Estimates, from a fitted model

Table. ML-estimated fundamental gap [electron volts].
InAlCu0.9Li0.1Se3.5 1.78
Cd2AgAlSe4 1.86
BiF3O3Sr3 3.59
BaZrSe3 1.08
TiNb0.96Zr0.04N3 1.30
Cu3LiN2O6 2.42
Rb0.85K0.15CdAl3O6 4.65
CdCs2H4 4.04
KY(SiO3)2 6.87
Nd4C3O4 2.32
Bi1.9Yb0.1Se3 0.44
NaCaPS4 3.71
Y0.32Dy0.68FeO3 1.95
Rb2MgFe2B8O17 2.69
Hg7.5P0.06As3.94Cl6 1.79
Sb0.96As0.04Cl5 2.79
Ag2Dy2Ti3O10 2.90
La3YTe5O 1.00
K2Hg3Se4 1.86
KLi3Er2S5 3.08
SrErAuS3 (Cmcm) 2.52
Sr2SnO2Se2 (P2_1/m) 2.21
Cs2AgBr2Cl 3.82
Cs3TaSe4 2.82